Values estimated by a neural network for known or invented materials (not first-principles results).

tetragonal LuZn2Ge (P4/mmm, no. 123) by ML-r²SCAN -> Drude plasma energy ħΩ_p 6.34 eV
In0.6875Al0.3125As0.9375P0.0625–InSb0.25P0.75 heterointerface, (001) orientation, at the in-plane lattice constant of InP by ML-HSE06 + spin-orbit coupling (remark: this method failed a lab check) -> valence band offset (first layer relative to the second layer) -0.32 eV